Surrogate-model predictions

cubic MgTe₂(100)/Nowotny–Juza LiZnN(100) stack
functional: ML-r2SCAN+rVV10
interface separation energy: 0.6 J/m^2

hexagonal MoC(10-10)/cubic GaN(100) stack
functional: ML-r2SCAN+rVV10
remark: this method failed a lab check: work of separation
interface separation energy: 4.3 J/m^2

PdCoO₂(01−12) with a TiN(001) overlayer
functional: ML-r2SCAN+rVV10
remark: this method has passed no lab check, and failed one on pairs that react
work of interfacial separation per unit area: 1.8 J/m^2

tetragonal Nb₄O₅(100)/rhombohedral CsICl₂(11-20) stack
functional: ML-r2SCAN+rVV10
remark: this method failed a lab check: work of separation
interface separation energy: 2 J/m^2

orthorhombic YCuS₂(100)/rhombohedral RbLaO₂(0001) stack
functional: ML-r2SCAN+rVV10
interface separation energy: 0.3 J/m^2

antifluorite Rh₂P(111)/cubic LaSb(100) stack
functional: ML-r2SCAN+rVV10
interface separation energy: 1.9 J/m^2

rhombohedral Bi(0001)/cubic Si(110) stack
functional: ML-r2SCAN+rVV10
remark: this method failed a lab check: work of separation
interface separation energy: 1 J/m^2

B2 SmRh(110)/monoclinic Nb₆C₅(11-1) stack
functional: ML-r2SCAN+rVV10
interface separation energy: 3.1 J/m^2

rhombohedral Ni₃S₂(21-31)/orthorhombic LaLuO₃(111) stack
functional: ML-r2SCAN+rVV10
remark: this method failed a lab check: work of separation
interface separation energy: 1.1 J/m^2

tetragonal CuGaS₂(101)/cubic BaSnO₃(110) stack
functional: ML-r2SCAN+rVV10
interface separation energy: 1.4 J/m^2

Cmc21 Al4CO4(110) on P63mc BeO(10-10)
functional: ML-r2SCAN+rVV10
interface separation energy: 1.4 J/m^2

tetragonal Sn(100)/tetragonal SrGa₄(103) stack
functional: ML-r2SCAN+rVV10
interface separation energy: 1.1 J/m^2